Output of a DFT surrogate (not first-principles results)

When SnSrS₂ (space group Pm) is calculated with ML-DFT (r2SCAN), the transverse sound speed is 2.48 km/s.
We ran ML-r²SCAN+rVV10 on Sc₈Y₁₂Sb₁₅ (space group P-3m1) and found that its transverse sound speed is 2.74 km/s.
We ran ML-DFT (r2SCAN) on Li2Ba3V2O7Cl4 (space group C2/m) and found that its transverse sound speed is 2.34 km/s.
When Zn₄SrGe₃ (space group P4/mmm) is calculated with ML-DFT (r2SCAN), the transverse sound speed is 2.31 km/s.